Estimated by a model fitted to DFT

formula  space group  system  method  remark  result
theta-Al2O3  -  Ag on Al's site next to O on Al's site  ML-predicted HSE06  shallow levels aren't counted  ε(+2/+1) measured down from the conduction band edge 6.18 eV
Ge  Fd-3m  -1 state of the Cr_Ge-V_Ge pair, diamond-cubic  estimated r2SCAN  -  migration enthalpy 0.97 eV
β-Ga2O3  -  nearest-neighbor pair of Si on the Ga site and As substituting for Ga  surrogate HSE06  -  binding energy (positive if they attract) (Fermi level at the conduction band's bottom) 0.11 eV
rhombohedral LaAlO3  -  As_La-Sc_Al complex  estimated HSE06  -  binding energy (attraction positive) for As_La(+2) + Sc_Al(0) → As_La–Sc_Al(+2) 0.37 eV
monoclinic HfO2  -  Nb_Hf-Nb_Hf complex  ML-HSE06  shallow levels aren't counted  transition level for -1/-2 relative to the VBM 4.8 eV
cassiterite (SnO2)  -  nearest-neighbour configuration of one Ta atom in place of a host Sn atom and Ga occupying one O site  estimated HSE06  shallow levels aren't counted  ε(+4/+2) above the valence band maximum 1.44 eV
bixbyite Y2O3  -  B(i) with charge +1  surrogate r2SCAN  -  energy barrier for diffusion (excluding formation) 1.58 eV
YF3  Pnma  interstitial gold diffusion, orthorhombic, charge -1  ML-estimated HSE06  -  migration barrier 0.91 eV
BN  -  interstitial Cr with charge +1, zinc-blende  estimated HSE06  -  migration barrier 1.76 eV
SrTiO3  I4/mcm  Ga migration by the interstitial mechanism, tetragonal, charge +1  surrogate r2SCAN  -  kinetic barrier to long-range diffusion 0.96 eV
rock-salt ZrN  -  Pd on the N site paired with a N vacancy  ML-predicted r2SCAN  -  migration barrier 4.09 eV
wurtzite GaN  P63mc  beryllium at a gallium site paired with an oxygen interstitial  ML-HSE06  -  binding energy for Be_Ga(0) + O_i(0) → Be_Ga–O_i(0) 1.43 eV
zinc-blende ZnSe  F-43m  substitutional F on the Se site in the first coordination shell of one Al atom in place of a host Zn atom  ML-HSE06  shallow levels aren't counted  transition level above valence band (+2/0) 1.75 eV
SiC  P63mc  Cd migration by the interstitial mechanism, 4H, charge +2  estimated r2SCAN  -  migration barrier 1.29 eV
SiGe, ordered as zinc blende (the real alloy is random)  -  first-neighbour pair formed by Re substituting for Ge and one S atom in place of a host Ge atom  estimated HSE06  -  pair binding energy (Re_Ge(+1) + S_Ge(0) → Re_Ge–S_Ge(+1)) 0.64 eV
zinc-blende GaSb  F-43m  Zr occupying one Ga site adjacent to an extra Na atom between lattice sites  surrogate HSE06  -  binding energy associated with Zr_Ga(+1) + Na_i(+1) + 2 e⁻ → Zr_Ga–Na_i(0) 0.09 eV